According to ML-DFT (r2SCAN), the (1 0 0) surface plane of Nb₉S₂₁(PS₄) [C2] has a γ_surf of 0.12 J/m^2. According to ML-DFT (r2SCAN), the (1 2 2) surface plane of La₆V₃Au [Amm2] has a γ_surf of 0.82 J/m^2.